Surrogate-model predictions

PtGe2(110) (Pnnm)/ScGe(010) (Cmcm) interface
functional: ML-r2SCAN+rVV10
work of separation: 1.82 J/m²

MoC(10-10) (P-6m2)/TiSi(110) (Pnma) interface
functional: ML-r2SCAN+rVV10
work of separation: 3.59 J/m²

I4/mmm WSi2(110) on I41md NbP(101)
functional: ML-r2SCAN+rVV10
work of separation: 3.29 J/m²

Sr2Ru3O10(100) (C2/m)/IrSi(101) (Pnma) interface
functional: ML-r2SCAN+rVV10
work of separation: 1.3 J/m²

P63mc CdS(0001)A on P-3m1 CaCd2P2(0001)
functional: ML-r2SCAN+rVV10
work of separation: 0.74 J/m²

Im-3m Na(111) on P63/m Si3N4(10-10)
functional: ML-r2SCAN+rVV10
remark: this method failed a lab check: work of separation
work of separation: 1.69 J/m²

Y4C5(010) (Pbam)/ZrN(100) (Fm-3m) interface
functional: ML-r2SCAN+rVV10
work of separation: 2.16 J/m²

PbTe(100) (Fm-3m)/CaMoO4(001) (I41/a) interface
functional: ML-r2SCAN+rVV10
work of separation: 0.33 J/m²

YH2(111) (Fm-3m)/Cu3PSe4(010) (Pmn21) interface
functional: ML-r2SCAN+rVV10
remark: this method failed a lab check: work of separation
work of separation: 2.02 J/m²

Ru(0001)–Si2N2O(010) interface
functional: ML-r2SCAN+rVV10
remark: this method failed its lab check
work of separation: 2.55 J/m²

TaB(001) (Cmcm)/KAuO2(011) (Pmmm) interface
functional: ML-r2SCAN+rVV10
remark: this method failed a lab check: work of separation
work of separation: 3.59 J/m²

Be(10-10) (P63/mmc)/ThNi2(10-10) (P6/mmm) interface
functional: ML-r2SCAN+rVV10
work of separation: 4.44 J/m²

Pd7Se4(100) (P21212)/NiGe(001) (Pnma) interface
functional: ML-r2SCAN+rVV10
work of separation: 2.56 J/m²

Mo3B2(100) (P4/mbm)/KCl(110) (Fm-3m) interface
functional: ML-r2SCAN+rVV10
remark: this method failed a lab check: work of separation
work of separation: 0.9 J/m²

Sr2NI(0001) (R-3m)/HfO2(111) (Fm-3m) interface
functional: ML-r2SCAN+rVV10
work of separation: 0.19 J/m²

PbTe(100) (Fm-3m)/CsPbF3(100) (Pm-3m) interface
functional: ML-r2SCAN+rVV10
work of separation: 0.41 J/m²